Values estimated by a neural network for known or invented materials (not calculations)

Calculations on Ta3Al9V36Fe2Rh [No. 36] with ML-DFT-r2SCAN yield a plasma frequency of 1.79 eV. With ML-DFT-r2SCAN, we obtain for CrRhGa2 [No. 26] a plasma frequency of 2.44 eV. Calculations on ScCu3Al2 [No. 164] with ML-DFT-r2SCAN yield a plasma frequency of 4.97 eV. Calculations on Ti4MnN2 [No. 63] with ML-DFT-r2SCAN yield a plasma frequency of 2.62 eV. Calculations on La6PtIr2 [No. 14] with ML-DFT-r2SCAN yield a plasma frequency of 1.84 eV. Calculations on Mg3NiBiPd6Pt12 [No. 156] with ML-DFT-r2SCAN yield a plasma frequency of 3.48 eV. With ML-DFT-r2SCAN, we obtain for PdPt2Cu [No. 65] a plasma frequency of 7.08 eV. With ML-DFT-r2SCAN, we obtain for Ba6Zn6GaAg6 [No. 35] a plasma frequency of 2.46 eV. With ML-DFT-r2SCAN, we obtain for NaCu2Si2 [No. 139] a plasma frequency of 6.14 eV. With ML-r2SCAN+rVV10, we obtain for Tb5GeTe5 [No. 12] a plasma frequency of 2.67 eV. With ML-DFT-r2SCAN, we obtain for LaIr2Si [No. 62] a plasma frequency of 2.37 eV. Calculations on K2Cr3Te6 [C2/m] with ML-r2SCAN+rVV10 yield a plasma frequency of 1.82 eV. With ML-DFT-r2SCAN, we obtain for VMnFeCo [No. 216] a plasma frequency of 3.37 eV. With ML-DFT-r2SCAN, we obtain for SiVB3 [No. 63] a plasma frequency of 3.43 eV. With ML-DFT-r2SCAN, we obtain for Ni2RhSb [R3] a plasma frequency of 2.34 eV. Calculations on Sn3Rh3CuGa2 [No. 189] with ML-DFT-r2SCAN yield a plasma frequency of 4.40 eV. With ML-DFT-r2SCAN, we obtain for Hf3ZrTa7W21 [No. 123] a plasma frequency of 5.66 eV. Calculations on ZrMoGa3 [No. 7] with ML-DFT-r2SCAN yield a plasma frequency of 2.53 eV. Calculations on BaCuZn3 [No. 31] with ML-r2SCAN+rVV10 yield a plasma frequency of 3.92 eV. Calculations on AlTi3PtSe8 [No. 160] with ML-DFT-r2SCAN yield a plasma frequency of 1.37 eV. Calculations on Ca6ZnP6Pd11Ru3 [No. 6] with ML-DFT-r2SCAN yield a plasma frequency of 2.50 eV. Calculations on Mg6ReAg9MoRh12 [No. 9] with ML-DFT-r2SCAN yield a plasma frequency of 2.86 eV. With ML-DFT-r2SCAN, we obtain for MgRhGa [No. 24] a plasma frequency of 4.02 eV. Calculations on Ti4C3Cl [No. 194] with ML-DFT-r2SCAN yield a plasma frequency of 2.57 eV. With ML-DFT-r2SCAN, we obtain for Y2Co3Zn14 [No. 166] a plasma frequency of 2.61 eV. With ML-r2SCAN+rVV10, we obtain for PdIr3S8 [No. 12] a plasma frequency of 2.98 eV. Calculations on CaIrZnSi2 [No. 119] with ML-DFT-r2SCAN yield a plasma frequency of 4.59 eV. Calculations on Sc2V4Zn3N3 [No. 15] with ML-DFT-r2SCAN yield a plasma frequency of 1.68 eV. Calculations on Sc2IrBa3 [P63/mmc] with ML-DFT-r2SCAN yield a plasma frequency of 1.75 eV. Calculations on ErRhZn [Pnma] with ML-DFT-r2SCAN yield a plasma frequency of 4.04 eV. With ML-DFT-r2SCAN, we obtain for Rh5Ga4Pt [No. 44] a plasma frequency of 3.95 eV. With ML-DFT-r2SCAN, we obtain for Tb2Au2In [No. 127] a plasma frequency of 4.04 eV.